A fitted model's guesses for real and hypothetical materials (not first-principles results).

PaSbO4 (space group Pna21) was studied in ML-r2SCAN and HSE06, where its electronic permittivity equals 4.68.
F-43m ZnSe(110) on I-42d ZnCN2(100) was studied in ML-r2SCAN+rVV10 with HSE06 band edges, where its valence offset (film less substrate) equals 1.16 eV.
A (11-20) slab of Sc4C2SbTe (space group P-6m2) was studied in ML-r²SCAN, where its surface energy equals 1.06 J/m².
Mn2CrTe6 (space group P21/m) was studied in ML-GW (G₀W₀@HSE06), where its predicted band gap equals 0.13 eV.
Within an ML model of the study of a defect (r2SCAN, against HSE06's band edges), As at an interstitial site in HfTiO4 (space group P-1) (remark: further charges may be stable) is found to have a defect's formation energy in mid-gap, under the growth that favours it of 3.28 eV.
Within ML-r²SCAN, the neutral O vacancy in GaOsO4 (space group I41md) (O-rich) is found to have a formation energy of 3.73 eV.
KAuPSe2S (space group C2/m) was studied in ML-r2SCAN+rVV10, where its shear modulus equals 8.9 GPa.
Within ML-r²SCAN, Li2Zn2UO6 (space group Amm2) is found to have a formation energy of -2.40 eV per atom.
Within ML-HSE, a (100) slab of Y2TeO6 (space group P2/c) (from the bulk band edges) is found to have an ionization energy of 7.04 eV.
A (20-21) slab of Cu3Pt (space group P63/mmc) was studied in ML-r²SCAN, where its surface energy equals 1.70 J/m².
amorphous Ni65Hf35 oxide was studied in ML-r2SCAN+rVV10 (remark: a learned potential made the glass), where its Young's modulus equals 124 GPa.
a cubic Pd(111)/cubic TmIn3(111) stack was studied in ML-r2SCAN+rVV10 (remark: this method failed a lab check), where its work of separation equals 3.55 J/m².
Within ML-r2SCAN with HSE06's shift, amorphous 43.9Ga2O3·56.1SiO2 (remark: a learned potential made the glass; this method failed a lab check) is found to have a predicted Tauc gap of 4.22 eV.
Zr3TaZn8 (space group R3m) was studied in ML-r2SCAN+rVV10, where its predicted band gap equals 0.00 eV.
ScNi2Ga/AlN(000-1) was studied in ML-r²SCAN, where its interface energy equals 1.27 J/m².
A (010) slab of Sc2PtAg (space group Cmcm) was studied in ML-r²SCAN, where its surface energy equals 1.19 J/m².
a film of Ru3Cu on a-ZrO2 was studied in ML-r²SCAN (remark: a learned potential made the glass; this method failed a lab check), where its effective work function equals 4.38 eV.
RbGeBr3 (space group Pna21) was studied in ML-r2SCAN+rVV10, where its hole mass equals 0.35 m_e.
the cubic LiF(100)/cubic CdF2(111) interface was studied in ML-r2SCAN+rVV10 with HSE06 band edges, where its valence offset (film less substrate) equals -0.33 eV.
amorphous Fe66Na19P15 alloy was studied in ML-r²SCAN (remark: a learned potential made the glass), where its density equals 5.39 g/cm³.
the junction between CdSe and Zn0.25Cd0.75Se0.875Te0.125 grown on CdSe0.6875Te0.3125(001) was studied in ML-HSE06 with spin–orbit coupling (remark: this method failed a lab check), where its hole barrier from the first layer into the second equals -0.19 eV.
A (010) slab of YF3 (space group Pnma) (from the bulk band edges) was studied in ML-r²SCAN, where its ionization energy equals 9.66 eV.
Y2NiSiO6 (space group P-1) was studied in ML-r2SCAN+U, where its predicted band gap equals 3.71 eV.
Within ML-r2SCAN+U, a (10-10) slab of MgCO3 (space group R-3c) (from the bulk band edges) is found to have an ionization energy of 8.14 eV.